Predictions of a model fitted to DFT for possibly hypothetical materials (not first-principles results).

Gd2(CN2)NBr (Cmmm), neutral N vacancy, N-rich by ML-r2SCAN -> energy of formation 3.07 eV